Estimates for ideal, clean interfaces

Crystal, Method, Work of separation [J/m²]
Pm-3m Ti3AlC (111)/Fm-3m Al (110) interface, surrogate r2SCAN+rVV10, 3.04